Estimated by a model fitted to DFT

| Formula | Space group | System | Method | Result |
|---|---|---|---|---|
| tetragonal SnO | - | nearest-neighbor C_i–Br_O pair | ML-estimated HSE06 | binding energy (positive if they attract) (Br_O(+1) + C_i(0) → Br_O–C_i(+1)) 0.06 eV |
| zinc blende ZnTe | - | nearest-neighbor Li_Zn–Li_Zn pair | ML-predicted HSE06 | binding energy (positive if they attract) (Li_Zn(-1) + Li_Zn(-1) → Li_Zn–Li_Zn(-2)) -0.38 eV |
| alpha-quartz GeO2 | - | nearest-neighbor Li_Ge–C_O pair | ML-HSE06 | binding energy (positive if they attract) (C_O(+2) + Li_Ge(+1) → C_O–Li_Ge(+3)) 7.53 eV |
| alpha-GaN | - | nearest-neighbor C_i–Li_Ga pair | ML-estimated HSE06 | binding energy (positive if they attract) (Fermi level at mid-gap) 3.16 eV |
| wurtzite ZnO | P6_3mc | nearest-neighbor Be_i–S_O pair | estimated HSE06 | binding energy (positive if they attract) (S_O(0) + Be_i(+2) → S_O–Be_i(+2)) 0.01 eV |
| HfZrO4 | Pc | nearest-neighbor O_i–Si_O pair, an ordered alloy | ML-HSE06 | binding energy (positive if they attract) (Fermi level at the host's own trapped hole's level) -0.94 eV |
| m-HfO2 | - | nearest-neighbor V_Hf–Na_Hf pair | ML-predicted HSE06 | binding energy (positive if they attract) (Na_Hf(-3) + v_Hf(0) → Na_Hf–v_Hf(-3)) 1.01 eV |
| beta-Ga2O3 | C2/m | nearest-neighbor La_Ga–In_Ga pair | surrogate HSE06 | binding energy (positive if they attract) (Fermi level at the host's own trapped hole's level) 0.01 eV |